Neural-network predictions for known or invented materials (not simulated directly).

ML-r2SCAN+rVV10 with HSE06 band edges predicts that a film of Bi2Te2Se(0001) (R-3m) on Al2O3(0001) (R-3c), fit 2 has a valence offset (film less substrate) of 1.75 eV. ML-r2SCAN+rVV10 with HSE06 band edges gives a film of PtF4(100) (Fdd2) on Y2MoO6(100) (C2/c) a valence offset (film less substrate) of -0.78 eV. ML-r2SCAN+rVV10 with HSE06 band edges predicts that a film of Cu2MgSiS4(010) (Pmn2_1) on Te2O5(001) (P2_1) has a valence offset (film less substrate) of 2.35 eV. ML-r2SCAN+rVV10 with HSE06 band edges gives Pnma Ca2Sn(100) on C2/c ZnSiO3(110), fit 2 a valence offset (film less substrate) of 4.71 eV. ML-r2SCAN+rVV10 with HSE06 band edges gives a film of Na2O(110) (Fm-3m) on MoSe2(0001) (P6_3/mmc) a valence offset (film less substrate) of -0.13 eV. ML-r2SCAN+rVV10 with HSE06 band edges gives a film of Cu2ZnSiS4(110) (Pmn2_1) on AgI(111)B (F-43m) a valence offset (film less substrate) of 0.28 eV. ML-r2SCAN+rVV10 with HSE06 band edges gives a film of BaBr2(100) (Pnma) on WO3(001) (P4/nmm) a valence offset (film less substrate) of 1.15 eV. ML-r2SCAN+rVV10 with HSE06 band edges gives a film of SnO(001) (P4/nmm) on SiO2(10-10) (P3_221) a valence offset (film less substrate) of 4.42 eV. ML-r2SCAN+rVV10 with HSE06 band edges gives a film of LiOH(001) (P4/nmm) on LaAlO3(01-12) (R-3c), fit 3 a valence offset (film less substrate) of -1.62 eV. ML-r2SCAN+rVV10 with HSE06 band edges gives a film of LaSF(001) (P4/nmm) on CdZnTe2(112) (P-4m2) [zincblende (110)] a valence offset (film less substrate) of -1.93 eV. ML-r2SCAN+rVV10 with HSE06 band edges gives P4/ncc Sr3SiO5(110) on Pnma BeAl2O4(101) a valence offset (film less substrate) of 1.90 eV. ML-r2SCAN+rVV10 with HSE06 band edges predicts that a film of ZnRh2O4(110) (Fd-3m) on Sr2GeSe4(010) (Ama2) has a valence offset (film less substrate) of 0.05 eV. ML-r2SCAN+rVV10 with HSE06 band edges predicts that a film of SrSnO3(010) (Pnma) on Na3AgO2(001) (Ibam) has a valence offset (film less substrate) of -1.15 eV. ML-r2SCAN+rVV10 with HSE06 band edges gives a film of AgAlSe2(101) (I-42d) on SnO2(100) (P4_2/mnm) a valence offset (film less substrate) of 2.79 eV. ML-r2SCAN+rVV10 with HSE06 band edges predicts that a film of GeO2(10-11) (P3_121) on InSe(0001) (R3m) has a valence offset (film less substrate) of -3.28 eV. ML-r2SCAN+rVV10 with HSE06 band edges predicts that a film of GaAs(100) (F-43m) on GaF3(10-14) (R-3c) has a valence offset (film less substrate) of 5.98 eV. ML-r2SCAN+rVV10 with HSE06 band edges gives a film of ZnS(100) (F-43m) on NaLuS2(10-14) (R-3m) a valence offset (film less substrate) of 0.35 eV. ML-r2SCAN+rVV10 with HSE06 band edges gives P212121 BaSiO3(001) on F-43m ZnS(110), fit 2 a valence offset (film less substrate) of -1.65 eV. ML-r2SCAN+rVV10 with HSE06 band edges gives a film of PbF2(110) (Fm-3m) on MgV2O6(001) (C2/m) a valence offset (film less substrate) of -0.24 eV. ML-r2SCAN+rVV10 with HSE06 band edges predicts that a film of NaBr(110) (Fm-3m) on Cu2CdGeSe4(001) (I-42m) has a valence offset (film less substrate) of -2.27 eV. ML-r2SCAN+rVV10 with HSE06 band edges predicts that Pnma SrH2(001) on P21/m ZrS3(001), fit 2 has a valence offset (film less substrate) of 1.13 eV. ML-r2SCAN+rVV10 with HSE06 band edges gives a film of CaPdF6(01-12) (R-3) on Ga2O3(100) (C2/m) a valence offset (film less substrate) of -1.80 eV. ML-r2SCAN+rVV10 with HSE06 band edges predicts that a film of Li2Te(111) (Fm-3m) on KSmS2(10-14) (R-3m) (remark: 4f levels left out) has a valence offset (film less substrate) of 0.86 eV. ML-r2SCAN+rVV10 with HSE06 band edges gives a film of AlSb(110) (F-43m) on SiO2(100) (P4_32_12) a valence offset (film less substrate) of 3.66 eV. ML-r2SCAN+rVV10 with HSE06 band edges predicts that a film of RbCaF3(100) (Pm-3m) on Lu2WO6(001) (P2/c) has a valence offset (film less substrate) of -2.44 eV. ML-r2SCAN+rVV10 with HSE06 band edges predicts that C2/c Ta2O5(100) on I4/mmm Ba2ZnN2(110) has a valence offset (film less substrate) of -2.89 eV. ML-r2SCAN+rVV10 with HSE06 band edges gives a film of CdSe(110) (F-43m) on ZrO2(100) (P4_2/nmc) a valence offset (film less substrate) of 2.21 eV. ML-r2SCAN+rVV10 with HSE06 band edges predicts that a film of La2O3(0001) (P-3m1) on SiB3(010) (Imma) has a valence offset (film less substrate) of -2.21 eV. ML-r2SCAN+rVV10 with HSE06 band edges predicts that a film of Ag3PSe4(110) (Pmn2_1) on K2O(111) (Fm-3m) has a valence offset (film less substrate) of -0.68 eV. ML-r2SCAN+rVV10 with HSE06 band edges predicts that a film of AgAlSe2(101) (I-42d) on Ta3N5(110) (Cmcm), fit 3 has a valence offset (film less substrate) of 0.81 eV. ML-r2SCAN+rVV10 with HSE06 band edges predicts that a film of Bi2O2Te(101) (I4/mmm) on Ca4P2O(101) (I4/mmm) has a valence offset (film less substrate) of -0.17 eV. ML-r2SCAN+rVV10 with HSE06 band edges predicts that a film of CsBr(110) (Pm-3m) on Na2PtO2(001) (Immm) has a valence offset (film less substrate) of -2.57 eV.